These calculated values have been blurred a little, so none is exact

When Li on Ga's site next to P on N's site in wurtzite GaN (space group P63mc) is calculated with approximate hybrid DFT (HSE06) (remark: Li_Ga–P_N(+4) can rearrange into a lower defect; Li_Ga–P_N(+4) has rearranged away from the named sites; Li_Ga–P_N can rearrange into a lower defect), the complex binding energy (positive if bound) for (Li_Ga–P_N)⁺⁴ formed from Li_Ga⁺¹ + P_N⁺¹ + 2 h⁺ is 4.69 eV. We ran approximate hybrid DFT (HSE06) on the B-K pair (B_Si–K_i) in low quartz (silicon dioxide) and found that its complex binding energy (positive if bound) for neutral defects is 7.12 eV. We ran approximate hybrid DFT (HSE06) on the Al-F pair (Al_Zn–F_O) in IGZO (space group #10) (ordered alloy phase) and found that its complex binding energy (positive if bound) for Fermi energy at the valence band edge is -0.44 eV. When the B-S pair (B_Si–S_C) in 4H-silicon carbide (space group #186) is calculated with approximate hybrid DFT (HSE06), the complex binding energy (positive if bound) for (B_Si–S_C)⁺¹ formed from B_Si⁻¹ + S_C⁺² is 2.37 eV. We ran approximate hybrid DFT (HSE06) on La on Hf's site next to a vacancy of O in HfSiO4 (space group I41/amd) and found that its complex binding energy (positive if bound) for (La_Hf–V_O)⁺¹ formed from La_Hf⁻¹ + V_O⁺² is 1.1 eV. We ran approximate hybrid DFT (HSE06) on the B-N pair (B_Mg–N_O) in periclase (magnesia) (remark: B_Mg–N_O(+4) has rearranged away from the named sites; B_Mg–N_O(+4) may not be converged; N_O(+4) may not be converged) and found that its complex binding energy (positive if bound) for Fermi energy at the valence band edge is 3.11 eV. We ran approximate hybrid DFT (HSE06) on the Al-Al pair (Al_Y–Al_Y) in C-type yttria and found that its complex binding energy (positive if bound) for (Al_Y–Al_Y)⁻¹ formed from Al_Y⁻¹ + Al_Y⁰ is 0.22 eV. When the Ga-Hf pair (Ga_In–Hf_In) in bixbyite indium(III) oxide (space group #206) is calculated with approximate hybrid DFT (HSE06), the complex binding energy (positive if bound) for (Ga_In–Hf_In)⁺¹ formed from Ga_In⁰ + Hf_In⁺¹ is -0.12 eV. When the Sn-Zn pair (Sn_Si–Zn_Si) in c-silicon is calculated with approximate hybrid DFT (HSE06), the complex binding energy (positive if bound) for neutral defects is 1.14 eV. We ran approximate hybrid DFT (HSE06) on the Al-C pair (Al_Ga–C_O) in β-gallium(III) oxide (remark: Al_Ga–C_O(+4) has rearranged away from the named sites) and found that its complex binding energy (positive if bound) for (Al_Ga–C_O)⁺⁴ formed from Al_Ga⁰ + C_O⁺⁴ is -0.3 eV. We ran approximate hybrid DFT (HSE06) on a vacancy of N next to interstitial H in wurtzite AlN (space group P63mc) and found that its complex binding energy (positive if bound) for (V_N–H_i)⁻¹ formed from V_N⁰ + H_i⁻¹ is 0.68 eV. When the N-H pair (N_O–H_i) in sapphire (aluminum oxide) is calculated with approximate hybrid DFT (HSE06), the complex binding energy (positive if bound) for (N_O–H_i)⁺² formed from N_O⁺¹ + H_i⁺¹ is 0.32 eV. When the Mg-N pair (Mg_Sc–N_O) in cubic scandia is calculated with approximate hybrid DFT (HSE06), the complex binding energy (positive if bound) for (Mg_Sc–N_O)⁻¹ formed from Mg_Sc⁻¹ + N_O⁰ is -0.05 eV. We ran approximate hybrid DFT (HSE06) on the Al-Y pair (Al_Hf–Y_Hf) in HZO (space group #7) (ordered alloy phase) (remark: the host may rearrange around Al_Hf–Y_Hf(0)) and found that its complex binding energy (positive if bound) for neutral defects is 1.1 eV. We ran approximate hybrid DFT (HSE06) on the Mg-H pair (Mg_Ga–H_i) in zinc-blende gallium(III) phosphide (space group #216) and found that its complex binding energy (positive if bound) for (Mg_Ga–H_i)⁻² formed from Mg_Ga⁻¹ + H_i⁻¹ is -0.08 eV. When the N-N pair (N_O–N_O) in monoclinic zirconium dioxide (space group #14) is calculated with approximate hybrid DFT (HSE06), the complex binding energy (positive if bound) for neutral defects is 1.83 eV. When the N-Sn pair (N_C–Sn_C) in cubic diamond (carbon) is calculated with approximate hybrid DFT (HSE06), the complex binding energy (positive if bound) for neutral defects is 1.48 eV. When the P-Sn pair (P_Ge–Sn_Ge) in diamond-cubic germanium (space group #227) is calculated with approximate hybrid DFT (HSE06), the complex binding energy (positive if bound) for (P_Ge–Sn_Ge)⁺¹ formed from P_Ge⁺¹ + Sn_Ge⁰ is 0.49 eV. When the N-N pair (N_O–N_O) in A-type lanthana is calculated with approximate hybrid DFT (HSE06) (remark: a level of N_O–N_O may be missing), the complex binding energy (positive if bound) for neutral defects is 0.8 eV. When Ge on Si's site next to interstitial H in beta-Si3N4 (space group P63/m) is calculated with approximate hybrid DFT (HSE06), the complex binding energy (positive if bound) for (Ge_Si–H_i)⁻¹ formed from Ge_Si⁰ + H_i⁻¹ is 0.81 eV. When S on O's site next to Y on Hf's site in monoclinic HfO2 (space group P21/c) is calculated with approximate hybrid DFT (HSE06) (remark: S_O–Y_Hf(+7) may not be converged; S_O(+8) may not be converged; a level of S_O–Y_Hf may be missing), the complex binding energy (positive if bound) for (S_O–Y_Hf)⁺⁷ formed from S_O⁺⁸ + Y_Hf⁻¹ is 1.63 eV. We ran approximate hybrid DFT (HSE06) on the Mg-Nb pair (Mg_Ti–Nb_Ti) in tetragonal STO (remark: sensitive to the host's soft mode; the perfect host can distort, which the reference lacks) and found that its complex binding energy (positive if bound) for (Mg_Ti–Nb_Ti)⁻¹ formed from Mg_Ti⁻² + Nb_Ti⁺¹ is -0.22 eV. When F on O's site next to S on O's site in wurtzite ZnO (space group P63mc) is calculated with approximate hybrid DFT (HSE06), the complex binding energy (positive if bound) for Fermi energy at mid-gap is 0.15 eV. We ran approximate hybrid DFT (HSE06) on the Al-N pair (Al_B–N_B) in h-boron nitride (remark: some electrons of Al_B–N_B(-2) may be the host's own; the host may rearrange around Al_B–N_B(-2); some electrons of Al_B(-2) may be the host's own; the host may rearrange around N_B(-1)) and found that its complex binding energy (positive if bound) for Fermi energy at the conduction band edge is 0.73 eV.